Machine-learning estimates:

We ran ML-GW (G0W0 from HSE06) on orthorhombic BaSb<sub>2</sub>Si [Cmmm, orthorhombic] and found that its estimated band gap is 0.3 eV.
We ran ML-HSE06 on orthorhombic Al<sub>3</sub>ITe<sub>3</sub> [Pnma, orthorhombic] and found that its estimated band gap is 2.6 eV.